# Output of a DFT surrogate for known or invented materials (not calculations)

When CaLa6Al17Cu11 in P-3m1, No. 164 is calculated with ML-r²SCAN, the spectral reflectance R(λ) at 633 nm is 58.6 %.

When Sc5Ir4Zn in P4/mmm, No. 123 is calculated with ML-r²SCAN, the spectral reflectance R(λ) at 633 nm is 62.7 %.